None of the values below was calculated or measured; each is a machine-learned estimate of what the named method would yield. Some random noise has been added.

As for a pair made of hydrogen at the silicon position and zinc at the silicon position in zinc-blende Si0.5Ge0.5 (F-43m, ordered alloy), the binding energy (positive if they attract) (between neutral defects) with estimated HSE06 comes out at about 1.0 eV.
This section concerns a defect pair of a substitutional Na impurity at the Ge site and Fe at an interstitial site (Na_Ge–Fe_i) in zinc blende SiGe (an ordered alloy), whose pairing energy (neutral defects, energy released on pairing) in estimated HSE06 is about 2.63 eV.
With estimated HSE06, the complex binding energy (isolated defects minus complex) for neutral defects for C at a substitutional site neighboring Au at a substitutional site in diamond-cubic Ge (Fd-3m) is -0.3 eV.
Evaluating the trapping energy (energy released when the neutral cluster binds one more neutral interstitial) for an interstitial vanadium atom attached to a monovacancy with two Ge substituted in its first shell in Si-I with estimated HSE06 gives 3.2 eV.
Estimated HSE06 puts the pair binding energy for neutral defects (positive means attraction) for interstitial Mn next to interstitial Ni in diamond-cubic Ge (Fd-3m) at 1.17 eV.
For reference, the estimated HSE06 pair binding energy for neutral pair from neutral constituents (isolated defects minus complex) for interstitial C next to interstitial W in diamond cubic Si (Fd-3m) is 1.6 eV.
Property: E_b (neutral defects, positive if bound); system: W at the Ge position complexed with vanadium at the Ge position in zincblende Si₀.₅Ge₀.₅ (an ordered alloy); estimated HSE06 value: 1.9 eV.
